These calculated values have been blurred a little, so none is exact.

We consider an interfacial Sn_Ge or Sn_Si defect in the Si0.75Ge0.25/Si(110) heterostructure (1.19×10¹⁴ per cm²) (remark: the alloy is an ordered stand-in), for which the approximate DFT-r2SCAN E_seg (from bulk Si) is 0.01 eV.
The approximate DFT-r2SCAN prediction for the segregation energy E_seg from the Al0.5Ga0.5As interior of a substitutional Zn impurity (Al or Ga site) at the Al0.5Ga0.5As/GaAs(001) interface (0.78×10¹⁴ per cm²) is about -0.18 eV.
The approximate DFT-r2SCAN number for the segregation energy E_seg from the GaAs interior of a substitutional In impurity (Al or Ga site) at the Al0.5Ga0.5As/GaAs(001) interface (0.78×10¹⁴ per cm²) is about -0.03 eV.
Note on Sn in place of Ga or In at the interface of In0.5Ga0.5As on InP(001) (1.43×10¹⁴ per cm²): segregation energy E_seg from the InP interior with approximate DFT-HSE06 is about -0.1 eV.
At the approximate DFT-r2SCAN level, the segregation energy E_seg from the AlAs interior for Cd in place of Al or Ga at the interface of AlAs on GaAs(001) (1.56×10¹⁴ per cm²) is about -0.16 eV.
Turning to a substitutional Si impurity (Al or Ga site) at the Al0.25Ga0.75N/GaN(0001) interface (2.85×10¹⁴ per cm²), the approximate DFT-r2SCAN segregation energy E_seg from the GaN interior amounts to 0.0 eV.
For nitrogen substituted for phosphorus at the interface of In0.5Al0.5P grown on In0.5Ga0.5P(001) (1.55×10¹⁴ per cm²), the segregation energy E_seg from the In0.5Al0.5P interior at the approximate DFT-r2SCAN level of theory is about 0.05 eV.
